Estimates for ideal, clean interfaces

| Crystal | Functional | Remark | Interfacial work of separation [J/m^2] |
|---|---|---|---|
| F-43m ZnS(111)A on R-3m GeSb2Te4(0001) | estimated r2SCAN+rVV10 | - | 0.25 |
| Fd-3m Ca2Ta2O7(100) on I4/mmm Na4OI2(001) | estimated r2SCAN+rVV10 | - | 0.46 |
| Ta(110) on Pt-ended PtCoO2(0001) (delafossite structure) | estimated r2SCAN+rVV10 | this method has passed no lab check, and failed one on pairs that react | 7.09 |
| WP2 (010)/CaZn2As2 (10-11) | estimated r2SCAN+rVV10 | this method failed a lab check: work of separation | 0.74 |
| LaAsTe (001)/rhombohedral CuAlO2 (01-12) | estimated r2SCAN+rVV10 | - | 0.69 |
| Im-3m K(111) on P63/mmc Ti(0001) | estimated r2SCAN+rVV10 | - | 0.91 |
| Rh (111)/hexagonal Co (10-10) | estimated r2SCAN+rVV10 | - | 4.26 |
| LiZn (100)/FeRh (100) | estimated r2SCAN+rVV10 | - | 3.37 |
| TiAlN2 (001) [rock salt (100)]/Er (10-11) | estimated r2SCAN+rVV10 | - | 2.71 |
| LaMg (110)/Si3Ge (110) [diamond structure (100)] | estimated r2SCAN+rVV10 | this method failed a lab check: work of separation | 2.71 |
| SrPd5 (10-10)/Nb3B2 (100) | estimated r2SCAN+rVV10 | - | 4.65 |
| Ni (111)/NbAs (001) | estimated r2SCAN+rVV10 | - | 4.6 |